Neural-network predictions (not calculations):

With ML-DFT-r2SCAN, we obtain for Hf6CrAs2 (#189) a Drude plasma energy ħΩ_p of 2.28 eV.
With ML-DFT-r2SCAN, we obtain for LaPtGa2Al (Imm2) a Drude plasma energy ħΩ_p of 4.80 eV.